Calculated results with some random noise added

At the approximate HSE06 level, S atom at an interstitial site in charge state -2 in polar orthorhombic HfO2 shows a migration energy (along [0 0 1]) of 1.19 eV.
According to approximate HSE06, the Be_Al-Be_Al complex in 2H-AlN (remark: the host may rearrange around Be_Al–Be_Al(+1)) has a thermodynamic +1/-1 level above the valence band of 1.1 eV.
According to approximate HSE06, the 1NN complex of Hf occupying one Al site with an interstitial H atom in θ-Al2O3 has a CBM-referenced depth of ε(+2/0) of 2.83 eV.
According to approximate HSE06, substitutional F on the O sublattice beside a F atom occupying an O site in monoclinic ZrO2 has a ε(+1/0) measured down from the conduction band edge of 0.19 eV.
At the approximate HSE06 level, P at a site normally held by C and the O interstitial on neighbouring sites in 4H-SiC (P63mc) shows a binding energy of the -1 complex of 1.08 eV.